ML estimates (not simulated directly)

* CaNbI7 [P21/m, monoclinic], at T = 300 K: ML-r²SCAN κ_lat without phonon-isotope scattering 0.35 W/(m·K)
* barium zirconium trisulfide [Cmcm, orthorhombic]: ML-r²SCAN isotropic average of the lattice thermal conductivity tensor at room temperature without isotopic disorder (phonon Boltzmann equation, r2SCAN meta-GGA) 2.32 W/(m·K)
* Cd4SF6 [P42/nmc], at 300 K: ML-r²SCAN κ_lat without phonon-isotope scattering 2.34 W/(m·K)
* Zn2SbAs [P21/c, monoclinic], temperature: 300: ML-r2SCAN+rVV10 isotropic average of the lattice thermal conductivity tensor at room temperature without isotopic disorder (phonon Boltzmann equation, r2SCAN meta-GGA) 1.63 W/(m·K)
* Rb2TiSi3O9 [P63/m], at 300 K: ML-r²SCAN κ_lat without phonon-isotope scattering 2.60 W/(m·K)
* NaGaGeO4 [Imma, orthorhombic]: ML-r²SCAN isotropic average of the lattice thermal conductivity tensor at room temperature without isotopic disorder (phonon Boltzmann equation, r2SCAN meta-GGA) 10.8 W/(m·K)
* Sr6TiO8 [Fm-3m, cubic], at T = 300 K: ML-r²SCAN κ_lat without phonon-isotope scattering 3.7 W/(m·K)
* FrCuZrSe3 [Cmcm, orthorhombic], temperature: 300: ML-r²SCAN isotropic average of the lattice thermal conductivity tensor at room temperature without isotopic disorder (phonon Boltzmann equation, r2SCAN meta-GGA) 1.52 W/(m·K)
* BiCoSeO6 [P-31c, trigonal], at T = 300 K: ML-r2SCAN+U κ_lat without phonon-isotope scattering 8.0 W/(m·K)
* Lu2NiO4 [Cmc21, orthorhombic], at T = 300 K: ML-r2SCAN+U κ_lat without phonon-isotope scattering 7.4 W/(m·K)
* PO(AsO4) [P21/c], at 300 K: ML-r2SCAN+rVV10 κ_lat without phonon-isotope scattering 9.3 W/(m·K)
* K4Hf2(O2)F10 [Pnnm, orthorhombic], at T = 300 K: ML-r²SCAN κ_lat without phonon-isotope scattering 0.88 W/(m·K)
* BeB2O4 [C2/c], at 300 K: ML-r²SCAN κ_lat without phonon-isotope scattering 94 W/(m·K)
* Mg3ZrO5 [Cmcm], at 300 K: ML-r²SCAN κ_lat without phonon-isotope scattering 5.7 W/(m·K)
* FeIn2TeSe3 [P1, triclinic], at T = 300 K: ML-r2SCAN+rVV10 κ_lat without phonon-isotope scattering 3.4 W/(m·K)
* CuCo4InSe8 [F-43m, cubic], at T = 300 K: ML-r²SCAN κ_lat without phonon-isotope scattering 8.9 W/(m·K)
* Cs2TlPaS4 [P2/m]: ML-r2SCAN+rVV10 isotropic average of the lattice thermal conductivity tensor at room temperature without isotopic disorder (phonon Boltzmann equation, r2SCAN meta-GGA) 0.98 W/(m·K)
* SrCu(SeO4)2 [P-1, triclinic]: ML-r²SCAN isotropic average of the lattice thermal conductivity tensor at room temperature without isotopic disorder (phonon Boltzmann equation, r2SCAN meta-GGA) 1.63 W/(m·K)
* CaCoRhO4 [Pnma, orthorhombic], temperature: 300: ML-r²SCAN isotropic average of the lattice thermal conductivity tensor at room temperature without isotopic disorder (phonon Boltzmann equation, r2SCAN meta-GGA) 17.9 W/(m·K)
* PrSrPO [R-3m, rhombohedral], at T = 300 K: ML-r²SCAN κ_lat without phonon-isotope scattering 5.6 W/(m·K)
* Al2VSe4 [P-3m1], at 300 K: ML-r2SCAN+rVV10 κ_lat without phonon-isotope scattering 14.6 W/(m·K)
* Rh6WO12 [R-3, rhombohedral]: ML-r²SCAN isotropic average of the lattice thermal conductivity tensor at room temperature without isotopic disorder (phonon Boltzmann equation, r2SCAN meta-GGA) 17.8 W/(m·K)
* AlSiTe [R-3m, rhombohedral]: ML-r2SCAN+rVV10 isotropic average of the lattice thermal conductivity tensor at room temperature without isotopic disorder (phonon Boltzmann equation, r2SCAN meta-GGA) 25.4 W/(m·K)
* BaFeSi3O9 [Ama2, orthorhombic]: ML-r²SCAN isotropic average of the lattice thermal conductivity tensor at room temperature without isotopic disorder (phonon Boltzmann equation, r2SCAN meta-GGA) 2.58 W/(m·K)
* BaV10O17 [C2/c], at 300 K: ML-r2SCAN+U κ_lat without phonon-isotope scattering 6.8 W/(m·K)
* Ca2AgSbSe4 [P2/m, monoclinic]: ML-r²SCAN isotropic average of the lattice thermal conductivity tensor at room temperature without isotopic disorder (phonon Boltzmann equation, r2SCAN meta-GGA) 0.99 W/(m·K)
* Tl2PbS3 [C2/c, monoclinic], temperature: 300: ML-r²SCAN isotropic average of the lattice thermal conductivity tensor at room temperature without isotopic disorder (phonon Boltzmann equation, r2SCAN meta-GGA) 0.62 W/(m·K)
* LiMgTiSbO6 [R3], temperature: 300: ML-r²SCAN isotropic average of the lattice thermal conductivity tensor at room temperature without isotopic disorder (phonon Boltzmann equation, r2SCAN meta-GGA) 7.9 W/(m·K)
* Ca6La2YSb3O18 [P21/m, monoclinic], at T = 300 K: ML-r2SCAN+U κ_lat without phonon-isotope scattering 2.15 W/(m·K)
* SrGaF5 [I4/m], at 300 K: ML-r²SCAN κ_lat without phonon-isotope scattering 1.80 W/(m·K)
* CaCdRuCl6 [P3, trigonal]: ML-r2SCAN+rVV10 isotropic average of the lattice thermal conductivity tensor at room temperature without isotopic disorder (phonon Boltzmann equation, r2SCAN meta-GGA) 1.34 W/(m·K)
* Ag3TaTe2Se2 [Cmm2, orthorhombic], at T = 300 K: ML-r2SCAN+rVV10 κ_lat without phonon-isotope scattering 1.68 W/(m·K)